Estimates, from a fitted model

Columns: ML-estimated bulk modulus [GPa]; ML-estimated volume per atom [Å³ per atom]; ML-estimated Debye temperature θ_D [K]; ML-estimated highest phonon frequency [cm⁻¹]
Cu<sub>6</sub>Sb<sub>5</sub> = 75 19.21 257 200
Mo<sub>3</sub>C = 300 12.94 530 580
V<sub>2</sub>Se<sub>3</sub> = 78 18.57 289 300
SrTi<sub>0.95</sub>Mn<sub>0.05</sub>O<sub>3</sub> = 173 11.79 521 620
Ge4Ir2O = 163 15.94 278 470
K<sub>3</sub>SeF = 25.3 26.7 266 230
TeO = 33.5 18.92 221 530
Fe<sub>1.04</sub>Mg<sub>0.96</sub>SiO<sub>4</sub> = 143 10.39 623 960
Sr<sub>2</sub>SmSbO<sub>6</sub> = 139 14.44 446 720
Mo<sub>3</sub>Sb<sub>4.96</sub>Te<sub>2.04</sub> = 106 22.6 284 260
Ba<sub>0.91</sub>Pr<sub>0.09</sub>FeO<sub>2.833</sub> = 125 13.13 419 610
Rb<sub>3</sub>FeNi<sub>2</sub>O<sub>5</sub> = 53 17.54 270 730
Sr<sub>8</sub>PtGe<sub>2</sub>O<sub>14</sub> = 104 14.44 377 750
Ge<sub>2</sub>Pd<sub>3</sub>Se<sub>8</sub> = 22.6 24.1 171 320
Ca<sub>5</sub>P<sub>3</sub>O<sub>12.025</sub>F<sub>0.95</sub>H<sub>0.05</sub> = 95 12.45 550 1200
K<sub>1.52</sub>Na<sub>0.48</sub>MgRu<sub>2</sub>O<sub>6</sub> = 79 13.71 370 760